Machine-learning estimates for real and hypothetical materials:

Q: What does ML-r²SCAN give for Zr5RuAl2 in Pbam, no. 55?
A: The reflectance (λ = 633 nm) is 56 %.